These calculated values have been blurred a little, so none is exact.

Our approximate r2SCAN estimate of the most negative segregation energy for a solid solution of molybdenum in platinum at a temperature of 700 K is -0.39 eV.
Turning to the Si<sub>0.5</sub>Ge<sub>0.5</sub>/Si(110) heterojunction with H incorporated interstitially at the interface (1.19×10¹⁴ per cm²) (remark: the alloy is an ordered stand-in), the approximate r2SCAN E(solute at interface) − E(solute in bulk Si<sub>0.5</sub>Ge<sub>0.5</sub>) amounts to -0.03 eV.
The predicted E<sub>bind</sub> for neutral defects (positive if bound) for the Hf<sub>In</sub>–Hf<sub>In</sub> pair in GaInO<sub>4</sub>Zn (P2/m, an ordered alloy), using approximate HSE06, is about 0.0 eV.
With approximate r2SCAN, the highest solute-jump saddle-point energy E<sub>sp</sub> for V<sub>Zn</sub>-mediated Be<sub>Zn</sub> diffusion in zincblende TeZn (q=-2) is about 1.76 eV.
If you need the impurity segregation energy from the bulk for the P-for-Si substitution at plane 3, site 3 (4-fold coordinated by Si) in a-Co<sub>0.50</sub>Si<sub>0.50</sub>-on-Si contact sample 2, approximate r2SCAN (VASP, relaxed, cells: 2) gives -0.65 eV.
The approximate PBE0 functional places the ε(-1/+1) − E<sub>v</sub> for Ga on Ge's site next to a vacancy of O in rutile GeO2 (P42/mnm) at 3.08 eV.
The short answer is that the approximate HSE06 E<sub>bind</sub> for neutral defects (positive if bound) for the Cl<sub>O</sub>–V<sub>Cu</sub> pair in cuprite (Cu<sub>2</sub>O) (remark: the host may rearrange around v_Cu(0)) is 3.14 eV.
Question: For Re in Ta at 700 K, what is the grain-boundary segregation free energy ΔG<sub>seg</sub> in approximate r2SCAN? Answer: about 0.0 eV.
For the point defect V<sub>La</sub> in hexagonal La<sub>2</sub>O<sub>3</sub> (P-3m1) (remark: the host may rearrange around v_La(-1)), the metastable E<sub>c</sub> − ε(-2/-1) at the approximate HSE06 level of theory is about 2.9 eV.
